All results below come from a machine-learned surrogate that estimates what the named method would give; none is a calculation or measurement. Some random noise has been added.

For the (C_O + N_i) complex in α-SnO, the binding energy Eb (energy cost of separating the pair) for neutral defects expected from ML-estimated HSE06 is 1.9 eV.
Applied to a layer of Co(0001) on a substrate of Al-terminated Ti2AlN(0001) (211 MAX structure) with 7.3 atoms/nm² of aluminum sandwiched between them (remark: not checked against measurements), ML-estimated r2SCAN gives the work of separation (relaxed, with the impurity staying on whichever surface gives the lower energy) as 2.1 J/m².
The ML-estimated r2SCAN functional places the dopant segregation energy for a single sulfur interstitial sitting between the TaC film and the Si(110) surface (remark: an idealized interface) at about -2.69 eV.
If ML-estimated HSE06 is used for a substitutional Ta impurity at the La site neighboring a substitutional Pd impurity at the La site (Ta_La–Pd_La) in rhombohedral perovskite LaAlO3, the resulting binding energy (neutral defects, energy cost of separating the pair) is about 2.2 eV.
Based on ML-estimated r2SCAN+rVV10, the work of adhesion (energy per area to part the interface into relaxed surfaces, leaving the impurity where the energy is lower) for Pt(111) bonded to ZrO2(001) (baddeleyite structure) with 0.80 ML of magnesium in between (remark: this method failed a lab check: a work of adhesion's change between two substrates) is estimated at about 1.77 J/m².
